Properties predicted by machine learning for materials that may not exist.

According to ML-r2SCAN meta-GGA, Ag1 Pd3 Te1 (P2₁/m) has a theoretical density of 10.7 g/cm³.

According to ML-r2SCAN meta-GGA, Hf4 Mo1 Rh1 Ta2 (Pm) has a theoretical density of 14.1 g/cm³.

At the ML-r2SCAN meta-GGA level, N2 Ti1 Y2 (P2₁/m) shows a theoretical density of 5.20 g/cm³.

According to ML-r2SCAN meta-GGA, La2Si (Fd-3m) has a theoretical density of 5.39 g/cm³.